Machine-learning estimates, not calculations

ML-HSE06 hybrid DFT run on cadmium telluride (CdTe) (F-43m), Sb_i diffusion, zinc-blende, 3+ charge state finished: migration barrier = 1.03 eV
surrogate HSE06 hybrid DFT run on germanium (Ge) (Fd-3m), diffusion of the Te_Ge-V_Ge complex, diamond-cubic, 1- charge state finished: migration barrier = 1.1 eV
estimated r2SCAN meta-GGA run on germanium dioxide (GeO2) (P3121), B_i diffusion, α-quartz, 1- charge state finished: migration barrier = 2.12 eV
ML-estimated HSE06 hybrid DFT run on aluminum arsenide (AlAs) (F-43m), Se_i diffusion, zinc-blende, neutral charge state finished: migration barrier = 1.18 eV
ML-predicted r2SCAN meta-GGA run on tin dioxide (SnO2) (P42/mnm), diffusion of the Be_Sn-V_Sn complex, rutile, 6- charge state finished: migration barrier = 1.89 eV
ML-HSE06 hybrid DFT run on YF3 (Pnma), Pt migration by the interstitial mechanism, orthorhombic, charge 0 finished: migration barrier = 1.09 eV
surrogate r2SCAN meta-GGA run on YAG (Y3Al5O12) (Ia-3d), Fe_i diffusion, garnet, 2+ charge state finished: migration barrier = 0.76 eV
surrogate r2SCAN meta-GGA run on zinc telluride (ZnTe) (F-43m), diffusion of the Sn_Zn-V_Zn complex, zinc-blende, 2- charge state finished: migration barrier = 1.5 eV